Learned estimates of DFT results for known or invented materials (not first-principles results).

When β-Al$_{0.25}$In$_{0.25}$Ga$_{1.5}$O$_3$/β-(Al$_{0.75}$Ga$_{0.25}$)$_2$O$_3$ on β-Ga$_2$O$_3$(010) is calculated with an ML model of a dielectric-dependent hybrid + spin-orbit coupling (remark: this method failed a lab check), the valence band offset ΔE$_v$ (positive if lower in the second layer) is 0.14 eV.
When LaInS3 [Pnma] is calculated with ML-r2SCAN+rVV10 (remark: without LO-TO splitting), the highest-frequency Γ mode without LO–TO splitting is 332 cm^-1.
When the (110) surface of Ca$_2$TiMoSi$_2$ [P$\bar{4}$m2, no. 115] is calculated with ML-DFT (r2SCAN), the work function Φ is 2.98 eV.
When RbMgNi15IrRh6O27 [P-1] is calculated with ML-r2SCAN+U, the predicted VBM–CBM gap is 1.06 eV.
When the Ta$_3$Sn/Cd$_2$SeTe(001) interface is calculated with ML-DFT (r2SCAN), the interface energy E$_{int}$ is 0.72 J m-2.
We ran ML-r2SCAN+rVV10 on Sc$_4$Sn$_3$O$_{12}$ [P$\bar{1}$, no. 2] and found that its ΔH$_f$ is -2.96 eV atom⁻¹.
We ran ML-r2SCAN+U on the (001) surface of NaCrF$_5$ [C2/c, no. 15] and found that its IP is 8.37 eV.
We ran ML-r2SCAN with hybrid band edges on amorphous Hf0.5Zr0.5O1.45N0.36 on GaN (remark: a learned potential made the glass; this method failed a lab check) and found that its conduction band discontinuity (insulator relative to the semiconductor) is 1.01 eV.
We ran ML-RPBE on the (10$\bar{1}$1) surface of Ca$_3$Ge$_2$ [R$\bar{3}$, no. 148] and found that its N adsorption energy (RPBE) is -0.24 eV.
We ran ML-DFT (r2SCAN) on LaSc$_2$Ga$_3$RuO$_{11}$ [P$\bar{1}$, no. 2] and found that its ΔH$_f$ is -2.63 eV atom⁻¹.
When Ru$_2$TaGa [P4/mmm, no. 123] is calculated with ML-DFT (r2SCAN), the bulk modulus B is 258 GPa.
When amorphous 50.4Ga$_2$O$_3$·27.1WO$_3$·22.6SiO$_2$ is calculated with ML-r2SCAN+rVV10 (remark: a learned potential made the glass), the ΔE$_{form}$ is -2.18 eV atom⁻¹.